Surrogate-model predictions

## tetragonal niobium arsenide (103) on a monoclinic lanthanum niobate (22-1) substrate
estimated r²SCAN+rVV10 results
remark: this method failed a lab check: work of separation
W_sep: 1.24 J m-2

## Pm-3m TmIn3(100) on P63/mmc LiNbO2(0001)
estimated r²SCAN+rVV10 results
remark: this method failed a lab check: work of separation
W_sep: 1.02 J m-2

## hexagonal nickel arsenide (10-10) on an orthorhombic strontium pyroniobate (010) substrate
estimated r²SCAN+rVV10 results
remark: this method failed a lab check: work of separation
W_sep: 0.31 J m-2

## Fm-3m HfO2(111) on P63mc InN(0001)A
estimated r²SCAN+rVV10 results
W_sep: 1.7 J m-2

## tetragonal Hf3Si2(110) on an orthorhombic V2MoO8(010) substrate
estimated r²SCAN+rVV10 results
remark: this method failed a lab check: work of separation
W_sep: 4.69 J m-2

## monoclinic Co2Al9(001) on a tetragonal AgLaOS(102) substrate
estimated r²SCAN+rVV10 results
remark: this method failed a lab check: work of separation
W_sep: 1.57 J m-2

## tetragonal MnIr(112) on a B2 TiRe(100) substrate
estimated r²SCAN+rVV10 results
W_sep: 4.9 J m-2

## B2 TbMg(111) on a trigonal hafnium ditelluride (0001) substrate
estimated r²SCAN+rVV10 results
W_sep: 1.8 J m-2